* orthorhombic GdOF [Pnma, No. 62], (001) surface: ML-r²SCAN+rVV10 surface energy 1.19 J/m²
* rhombohedral Sr24Ta15VO64 [R3m, No. 160]: ML-r²SCAN formation energy -3.28 eV per atom
* GaN(110) [F-43m]/V2O5(001) [P21/m] interface: ML-r²SCAN+rVV10 with HSE06 band edges valence offset (film less substrate) 1.86 eV
* rhombohedral CaAlGe3 [R3m, No. 160]: ML-PBEsol + spin-orbit coupling resistivity at 300 K 37.2 μΩ cm
* Ge(001) covered by LaCu2: ML-r²SCAN with HSE06 band edges (remark: this method failed a lab check) electron barrier 0.29 eV
* 4H-SiC(000-1) covered by Cu3Se2: ML-r²SCAN interface energy 1.42 J/m²
* Sc2CoNiRuSi [P21/m]: ML-r²SCAN formation energy -0.65 eV per atom
* monoclinic Ag2Al2O3S [C2, No. 5]: ML-r²SCAN (remark: without LO-TO splitting) highest zone-center phonon frequency 798 cm⁻¹